formula  space group  case  method  work function Φ [eV]
La3MgTi4Fe5Cu9  R32  (10-10) surface  ML-r²SCAN  3.4
monoclinic CaMg₁₁Al  C2/m  (132)-oriented surface  ML-r²SCAN  3.7
tetragonal NiPd₃  P4/mmm  (101)-oriented surface  ML-r²SCAN  4.8
tetragonal TiZr₄Si₃  I4/mcm  (211)-oriented surface  ML-r²SCAN  3.8